Estimates, from a fitted model

# ML-estimated fundamental gap [electron volts]; ML-estimated hardness [GPa]; ML-estimated thermal conductivity [W/(m K)]; ML-estimated highest optical phonon frequency [cm⁻¹]; ML-estimated enthalpy of formation [eV per atom]
monoclinic Bi2 Cd2 Rb4 Se7 (P21/c): 1.63, 0.9, 0.489, 200, -0.9
Sr0.37Ge0.63Se: 1.56, 1.6, 0.97, 210, -1.0
YTiS3: 0.62, 3.9, 1.15, 370, -1.9
Ba1 Nb2 O8 Ti1: 3.24, 6.3, 1.57, 920, -3.1
tetragonal Bi1 Ca1 I1 O2 (I4/mmm): 3.17, 2.1, 1.34, 570, -1.9
Mg4ZnTe5: 3.01, 1.2, 3.60, 280, -1.0
S5 V2: 0.79, 3.2, 3.46, 550, -0.8
Li2TiSb2Te8: 0.33, 1.2, 0.59, 300, -0.50
Bi0.85BrCr0.15: 0.53, 0.79, 0.54, 190, -0.56
Al5Ge(PbS3)4: 2.44, 1.8, 0.83, 530, -1.0
Ba1 Na1 S3 Y1: 3.56, 2.3, 1.90, 280, -2.2
CaW0.8S0.2O4: 4.59, 3.8, 2.73, 1000, -2.7
Cd2TeSe: 1.44, 0.73, 3.36, 180, -0.60
Cu2Sn0.37Si0.63S3: 1.71, 3.4, 1.41, 540, -0.52
tetragonal RbGa0.25Al0.75Cu2Te4 (I-42d): 0.90, 1.7, 0.86, 320, -0.51
Cd0.675Hg0.075In2.1Ag0.2Te4: 0.86, 1.5, 0.82, 190, -0.40
Ag3 P1 Se4: 1.60, 1.2, 0.328, 410, -0.17
Cl2 S1 Sb2 Te1: 1.74, 0.73, 0.86, 300, -0.54
H2 Mg1 O8 Te2: 3.78, 5.4, 3.38, 1900, -1.4
Fe1 In3 K2 Se6: 1.61, 1.4, 1.03, 250, -0.9
RbInFeS3: 1.63, 1.6, 1.40, 370, -1.0
Cd0.3Sn0.7O: 1.83, 3.0, 2.32, 570, -1.4
La0.4Pr0.6PO4: 7.66, 6.6, 3.10, 1100, -3.4
P4 Rb4 Se12 Si1: 2.22, 1.1, 0.65, 580, -0.71